crystal; symmetry; functional; remark; hydrostatic pressure coefficient of the energy gap [meV/GPa]
langbeinite-type K2Zn2Be3F12; -; ML-r2SCAN meta-GGA; -; 50
calcium zirconium oxide Ca2Zr7O16; R-3, #148; ML-r2SCAN meta-GGA; -; 9
Er(HZrO2)3; R3m; ML-r2SCAN meta-GGA; 4f levels left out; 8